# Values estimated by a neural network for materials that may not exist (not first-principles results)

compound & space group & system & functional & remark & result \\
\hline
MgSeTe (Te fraction 0.3125)/MgSTe (Te fraction 0.625), pseudomorphic on CdTe(001) & - & - & ML-HSE06+SOC & this method failed a lab check & hole barrier from the first layer into the second -0.18 eV \\
(010)-oriented GeP$_4$Rb$_2$Zn$_3$ surface & C222, no. 21 & from the bulk band edges & ML-r2SCAN meta-GGA & - & ionization energy 1.72 eV \\
Ag(001)/B-terminated W$_2$B(001) interface & - & - & ML-r²SCAN+rVV10 & this method failed a lab check & work of separation 2.39 J/m² \\
In0.25Al0.6875Ga0.0625As/In0.125Al0.875Sb on InAs(001) & - & - & ML-HSE06+SOC & this method failed a lab check & electron barrier from the first layer into the second 0.56 eV \\
Cl$_5$Gd$_4$O & P2$_1$/c, no. 14 & - & ML-r2SCAN meta-GGA & - & hole mass 4.3 m_e \\
BeCd$_3$S$_4$ & Pmn2$_1$, no. 31 & beryllium vacancy (V$_{\mathrm{Be}}$), in the growth limit that most favours this defect & ML-r²SCAN+rVV10 with HSE06 band edges & further charges may be stable & formation energy with Fermi level in mid gap 1.84 eV \\
Cl$_6$CsYZn & P$\bar{3}$1c, no. 163 & - & ML-r²SCAN+rVV10 & - & hole mass 11.1 m_e \\
amorphous Hf86Nb10Al4 oxide & - & - & ML-r2SCAN meta-GGA & a learned potential made the glass & static dielectric constant 19.4 \\